Machine-learning estimates, not calculations

At the ML-r²SCAN+rVV10 level, I4/mmm Pt2Si(101) with a Fm-3m Ir(111) overlayer shows an interfacial work of separation of 3.4 J/m2. At the ML-r²SCAN+rVV10 level, Pm-3m TiTc(111) with a P63/mcm Sc5Ge3(10-10) overlayer shows an interfacial work of separation of 3.9 J/m2. According to ML-r²SCAN+rVV10, P4132 Ta3Al2C(110) with a P213 PtAl(110) overlayer has an interfacial work of separation of 4.5 J/m2. At the ML-r²SCAN+rVV10 level, Pbcm CaNb2O4(010) with an Immm Ti3B4(001) overlayer (remark: this method failed a lab check: work of separation) shows an interfacial work of separation of 0.7 J/m2.